Estimates, from a fitted model

ML-estimated heat conductivity [W/(m K)]:
Al1.94Ga0.06O3 (aluminum gallium oxide) | 15.5
Sc3ONSe2 | 3.41
SrHgGe (strontium mercury germanide) | 1.34
AsSe3 | 1.41
CdK4O6W | 1.13
Sr2Ni3Br2O4 (I4/mmm) | 3.37
TlV2Nb3O13 (thallium vanadium niobium oxide) (Ima2) | 1.60
CeOIrS2 | 3.19
AgGa5S8 (silver gallium sulfide) | 1.92
Yb11Ir4S22 (C2/m) | 2.14
SrCS3 | 1.01
RbZnInSe3 (rubidium zinc indium selenide) | 1.01
BaPr2S4 (barium praseodymium sulfide) | 1.24
Cd-Cu-Bi compound CdCuBi | 33.4
Mn-Sn compound MnSn | 8.5
Fe-Co compound FeCo2 | 119